Estimated by a model fitted to DFT

[ML-hybrid DFT (HSE06)] AlAs, Ga(As)-Se(As) pair (remark: shallow levels aren't counted): ε(0/+) − E_v = 0.5 eV
[surrogate hybrid DFT (HSE06)] zircon-type HfSiO4, Ge(Hf)-Sr(Hf) pair (remark: shallow levels aren't counted): ε(-/0) − E_v = 1.18 eV
[ML-estimated hybrid DFT (HSE06)] wurtzite AlN (P63mc), Ca on Al's site next to Nb on Al's site (remark: shallow levels aren't counted): ε(0/+) − E_v = 3.54 eV
[ML-predicted hybrid DFT (HSE06)] Si2N2O (Cmc21), Ca on Si's site next to S on O's site (remark: shallow levels aren't counted): ε(2-/-) − E_v = 3.29 eV
[ML-estimated hybrid DFT (HSE06)] monoclinic HfO2 (P2_1/c), La at the Hf position paired with a vanadium interstitial defect (remark: shallow levels aren't counted): ε(2+/3+) − E_v = 0.13 eV
[ML-estimated hybrid DFT (HSE06)] monoclinic ZrO2, Nb(Zr)-Si(O) pair (remark: shallow levels aren't counted): ε(3+/5+) − E_v = 2.45 eV
[ML-hybrid DFT (HSE06)] low quartz (SiO2), P(Si)-K(i) pair (remark: shallow levels aren't counted): ε(2-/0) − E_v = 7.41 eV
[estimated hybrid DFT (HSE06)] C (Fd-3m), vanadium (V, which isn't a vacancy) on C's site next to interstitial C (remark: shallow levels aren't counted): ε(-/0) − E_v = 3.38 eV
[ML-hybrid DFT (HSE06)] α-Al2O3, C(Al)-Li(Al) pair (remark: shallow levels aren't counted): ε(2+/3+) − E_v = 0.19 eV
[ML-hybrid DFT (HSE06)] ZnO, C(Zn)-N(O) pair (remark: shallow levels aren't counted): ε(4+/5+) − E_v = 0.24 eV
[surrogate hybrid DFT (HSE06)] β-Ga2O3, Cl(O)-Co(i) pair (remark: shallow levels aren't counted): ε(2+/3+) − E_v = 2.09 eV
[ML-hybrid DFT (HSE06)] rutile SnO2 (P4_2/mnm), Ge(Sn)-In(Sn) pair (remark: shallow levels aren't counted): ε(-/0) − E_v = 0.86 eV